Surrogate-model predictions

[ML-predicted HSE06] InGaZnO4 (space group P2/m), K-Be pair (K_i–Be_i), an ordered alloy: association energy (> 0 is attractive) for neutral pair from neutral constituents = -0.47 eV
[surrogate r2SCAN] rock-salt TiC (space group Fm-3m), V_C-mediated Ni_C diffusion: migration barrier = 4.42 eV
[ML-predicted HSE06] zinc-blende Si0.5Ge0.5 (space group F-43m), C-N pair (C_i–N_Si), an ordered alloy (remark: shallow levels aren't counted): (1+/0) donor level above the valence band = 0.22 eV
[ML-estimated HSE06] alpha-Al2O3 (space group R-3c), Ge on Al's site next to Li on Al's site (remark: shallow levels aren't counted): (1+/0) donor level above the valence band = 0.85 eV
[surrogate HSE06] zinc-blende GaAs (space group F-43m), Na-Cu pair (Na_Ga–Cu_Ga) (remark: shallow levels aren't counted): acceptor ionization energy (0/1-) = 0.22 eV
[ML-estimated HSE06] cubic BAs (space group F-43m), O-Mg pair (O_As–Mg_B): association energy (> 0 is attractive) for neutral pair from neutral constituents = 3.11 eV
[ML-estimated HSE06] monoclinic HfO2, N-Y pair (N_i–Y_Hf): association energy (> 0 is attractive) for Y_Hf^1- + N_i^1- → (Y_Hf–N_i)^2- = -0.04 eV
[surrogate r2SCAN] GeO2 (space group P42/mnm), Nb migration by the vacancy mechanism, rutile, on Ge's site, paired with a vacancy of Ge, charge -3: migration barrier = 3.33 eV
[surrogate HSE06] rock-salt MgO (space group Fm-3m), V_Mg-mediated Ba_Mg diffusion, charge state -2: migration barrier = 2.75 eV
[surrogate HSE06] zinc-blende ZnTe, Cl-Y pair (Cl_i–Y_Zn): association energy (> 0 is attractive) for EF at midgap = 0.64 eV
[surrogate HSE06] cubic Sc2O3 (space group Ia-3), Sc-In pair (Sc_i–In_Sc): association energy (> 0 is attractive) for In_Sc^0 + Sc_i^3+ → (In_Sc–Sc_i)^3+ = 0.28 eV
[ML-predicted HSE06] ZrSiO4 (space group I41/amd), Y-Ti pair (Y_Si–Ti_Si): association energy (> 0 is attractive) for Ti_Si^0 + Y_Si^2+ → (Ti_Si–Y_Si)^2+ = 0.25 eV